README: all listed values are machine-learned estimates of what the stated method would give and should not be cited as calculations or measurements. Some random noise has been added.

According to ML-predicted r2SCAN, the interface segregation energy for Ge at a site normally held by Si located at the Si(001)/Ti2AlN boundary (remark: an idealized interface) equals -0.6 eV.
Using ML-predicted r2SCAN, we find that the dopant segregation energy for the a-Dy0.9Si0.1O1.55/SiGe(001) heterointerface hosting the Mo_i defect (remark: an idealized interface; a learned potential made the glass) is -3.5 eV.
This section concerns W (bcc) on Ge(111) with the W interstitial at the interface (remark: an idealized interface), whose segregation energy (best interface site versus semiconductor bulk, negative values favour pile-up) in ML-predicted r2SCAN is about -3.9 eV.
The bulk-to-interface transfer energy (dopant energy at the best interface site minus that in the semiconductor) obtained with ML-predicted r2SCAN for substitutional Mg at the interface of Si(001) with an overlayer of Lu (remark: an idealized interface) is about -2.6 eV.
The short answer is that the ML-predicted r2SCAN interface segregation energy (lowest-energy interface site minus semiconductor bulk site) for the Ta (bcc)/Ge(001) heterointerface hosting one Ga atom in place of a host Ge atom (remark: an idealized interface) is -0.6 eV.
The ML-predicted r2SCAN value of the best-site segregation energy (interface minus semiconductor interior) for Ti at an interstitial site placed at the Mg-on-Ge(001) interface (remark: an idealized interface) is -1.2 eV.
In the ML-predicted r2SCAN description of one Nb atom in an interstitial position at an interface site in the Cr/SiGe(110) stack (remark: an idealized interface), the interfacial segregation energy is -2.3 eV.
We report the ML-predicted r2SCAN minimum segregation energy (interface minus semiconductor interior, at the most favourable site) for a single Li interstitial at the interface of Y3Si5 (AlB2 type with ordered vacancies) on Ge(001) (remark: an idealized interface) as -0.8 eV.
If you need the segregation energy (minimum dopant energy over interface sites minus its energy within the semiconductor) for Mg on a host lattice site at the junction of TiSe and Si(001) (remark: an idealized interface), ML-predicted r2SCAN gives -2.50 eV.
In the ML-predicted r2SCAN description of interstitial H located at the Si(111)/Mo3Ga boundary (remark: an idealized interface), the interfacial segregation energy is about -1.40 eV.
Evaluating the segregation energy for interstitial Mn at the boundary between Ge(110) and a film of Hf (hcp) (remark: an idealized interface) with ML-predicted r2SCAN gives -2.87 eV.
Method: ML-predicted r2SCAN; property: best-site segregation energy (interface minus semiconductor interior); structure: interstitial B at the boundary between Ge(110) and a film of Ag (remark: an idealized interface); value: -2.5 eV.
Next is an interface between Nb3Ge (A15) and Si(001) containing the Ni interstitial (remark: an idealized interface), where ML-predicted r2SCAN puts the segregation energy per dopant atom at -1.64 eV.
For a single N atom replacing Si at the interface between ErAs and Si(001) (remark: an idealized interface), we find the ML-predicted r2SCAN dopant segregation energy to be -2.3 eV.
Checked the ML-predicted r2SCAN interfacial dopant segregation energy for an extra C atom between lattice sites located at the SiGe(110)/Hf5Ge3 boundary (remark: an idealized interface) and got about -2.3 eV.
